Properties predicted by machine learning for real and hypothetical materials:

- Ti2Ca5N6 (No. 15), neutral missing N atom (V_N), N-rich regime: ML-r²SCAN formation energy 3.6 eV
- Cs2Si2S5 (C2/c), neutral S vacancy, S-rich: ML-r²SCAN+rVV10 formation energy 2.4 eV
- Cu4YCa3O8 (No. 139), neutral missing Ca atom (V_Ca), Ca-rich regime: ML-r²SCAN formation energy 6.9 eV
- ordered BeTe0.5Se0.5 (No. 8), neutral missing Te atom (V_Te), Te-rich regime: ML-r²SCAN+rVV10 formation energy 4.4 eV
- WMoO6 (R-3), neutral O vacancy, O-rich: ML-r²SCAN+U formation energy 2.4 eV
- Mo2SbSe (No. 164), neutral missing Se atom (V_Se), Se-rich regime: ML-HSE06 formation energy 2.9 eV
- ZrTe3 (No. 25), neutral missing Zr atom (V_Zr), Zr-rich regime: ML-r²SCAN+rVV10 formation energy 4.8 eV
- La4Ce3YN8 (R-3m), neutral N vacancy, N-rich: ML-r²SCAN formation energy 3.3 eV
- K3P6N11 (P4132), neutral N vacancy, N-rich: ML-r²SCAN formation energy 3.1 eV
- SnZnAs2 (No. 122), neutral missing As atom (V_As), As-rich regime: ML-r²SCAN+rVV10 formation energy 2.0 eV
- AgVAsPSe6 (No. 13), neutral missing Ag atom (Va_Ag), Ag-rich regime: ML-r²SCAN+rVV10 formation energy 0.7 eV
- Bi3SnNa (No. 11), neutral missing Bi atom (V_Bi), Bi-rich regime: ML-r²SCAN formation energy 0.5 eV